* Ca₆PtGa₂ in P6̄2m: ML-DFT-r2SCAN incompressibility 34.6 GPa
* stack with a mixed oxide of germanium (50%) and gallium (50%) between amorphous SiO₂ and amorphous HfO₂: ML-DFT-r2SCAN (remark: a learned potential made the glass; this method failed a lab check; the HfO2 is largely crystalline) Vt shift 0.061 V
* Rb₂PoI₆ in C2/m: ML-r²SCAN+rVV10 incompressibility 12.0 GPa
* melt-quenched amorphous Hf₀.₇Sr₀.₂₂Y₀.₀₈O₁.₇₄: ML-r²SCAN+rVV10 (remark: a learned potential made the glass) formation energy per atom (E_form) -3.69 eV atom⁻¹
* Zn₂GeSnP₄ in I4̄, neutral Zn vacancy, Zn-rich limit: ML-DFT-r2SCAN ΔEf 3.21 eV
* Al(111) on LaScO3(100) (orthorhombic perovskite structure): ML-r²SCAN+rVV10 (remark: this method failed a lab check) work of separation 1.28 J m⁻²
* CsKEu₂Bi₂ in P4mm, (001) surface plane, from the bulk band edges: ML-DFT-HSE06 ionization potential (IP) 2.31 eV
* melt-quenched amorphous SiTaTiOxNy (Si:Ta:Ti = 64:27:9, O:N = 80:20): ML-DFT-r2SCAN (remark: a learned potential made the glass) formation energy per atom (ΔEf) -2.49 eV atom⁻¹
* cubic Mo (110)/rhombohedral Bi₂Te₃ (0001) stack: ML-r²SCAN+rVV10 with HSE06 band edges (remark: this method failed a lab check) electron barrier height -0.66 eV
* K₂SrP₄O₁₂ in I4̄, N replacing O: ML-r²SCAN with HSE06 band edges (remark: further charges may be stable) (0/-) level relative to the valence band maximum 2.84 eV
* Li₃Mg₈S in C2/m, (101̄) surface plane: ML-DFT-r2SCAN vacuum work function 3.38 eV
* Zr in P6₃/mmc, isolated Si solute atom: ML-DFT-r2SCAN impurity solution energy relative to its pure element -0.98 eV
* Ba₈InGa₂ in C2/m: ML-DFT-r2SCAN G-modulus 8.9 GPa
* Tc₃Co/SiO₂ gate stack: ML-DFT-r2SCAN (remark: a learned potential made the glass; this method failed a lab check) effective gate work function φm,eff 4.24 eV
* PbSnO₃/KNbO₃ interface on a (001) BaHf₀.₂₅Ti₀.₇₅O₃ substrate: an ML model of a dielectric-dependent hybrid+SOC (remark: this method failed a lab check) conduction band offset Ec(second layer) − Ec(first layer) -0.61 eV
* Sr₂CuN₂ in I4/mmm: ML-DFT-r2SCAN ωp 1.75 eV
* PtSn₄ on a c-BN (001) substrate: ML-r²SCAN with HSE06 band edges (remark: this method failed a lab check) electron barrier height 3.26 eV
* HfRu on c-BN(110): ML-r²SCAN with HSE06 band edges (remark: this method failed a lab check) electron barrier height 2.97 eV
* rhombohedral BiAlO₃ (112̄0)/monoclinic Ta₂O₅ (110): ML-r²SCAN+rVV10 with HSE06 band edges valence band offset Ev(film) − Ev(substrate) 0.40 eV
* melt-quenched amorphous Ge₀.₀₇N₀.₅₅Te₀.₃₈: ML-r²SCAN+rVV10 (remark: a learned potential made the glass) formation energy per atom (E_form) -0.02 eV atom⁻¹
* K₂Sb₄O₁₁ in C2/m: ML-DFT-r2SCAN hole eff. mass 7.9 m_0
* Sr₉Al₈Mo₃S₄ in Fmmm: ML-DFT-r2SCAN E_form -0.81 eV atom⁻¹
* R-3c Al2O3(01-12) on Ima2 Sr2Ga2O5(100): ML-r²SCAN+rVV10 with HSE06 band edges valence band offset Ev(film) − Ev(substrate) -1.78 eV
* ZrPdAl in P6₃/mmc, (101̄0) surface plane: ML-DFT-r2SCAN E_surf 1.98 J m⁻²
* TlBaSn₂N₂ in P3̄m1, (101̄4) surface plane: ML-r²SCAN+rVV10 vacuum work function 3.36 eV
* Ba2CuGe2O7 in P-421m, Mg on Cu's site: ML-DFT-HSE06 (remark: further charges may be stable) (+/0) level relative to the valence band maximum 2.47 eV
* Ag₃Ta₄S₁₂ in Im3̄m, neutral S vacancy, S-rich limit: ML-DFT-r2SCAN ΔEf 0.52 eV
* Mo₃S₄ on a Si (110) substrate: ML-DFT-r2SCAN specific interface energy γi 0.80 J m⁻²
* AgNbF6 in R-3: ML-DFT-HSE06 predicted energy gap 4.56 eV
* CsLiTe in P6₃/mmc, carriers: both: ML-HSE06 with spin-orbit coupling where it matters, averaged at 300 K average effective mass of holes with the HSE06 hybrid functional 0.86 m_0
* CaGa₄N₅ in R3̄m, (101̄7) surface plane: ML-DFT-r2SCAN vacuum work function 4.26 eV
* RbLiFe2Br7Cl in P212121: ML-DFT-HSE06 predicted energy gap 2.97 eV